compound  space group  system  method  result
MnHf4  P21/c  (001) surface  ML-RPBE  DFT-RPBE adsorption energy E_ads of H -0.93 eV
Al2CoFe4  R-3m  (11-20) facet  an ML model of the study of adsorption in HSE06 (starting from r2SCAN's structures)  ΔE_ads(CO) at the HSE06 level -1.93 eV